amorphous hafnium silicon zirconium oxide (Si/(Hf+Si+Zr) = 0.24, Zr/(Hf+Si+Zr) = 0.1) by ML-r²SCAN+rVV10 (remark: a learned potential made the glass) -> ⟨CN_cation⟩ 5.76
a-TiBiTaOx (Ti:Bi:Ta = 60:29:11) by ML-r²SCAN+rVV10 (remark: a learned potential made the glass) -> ⟨CN_cation⟩ 5.75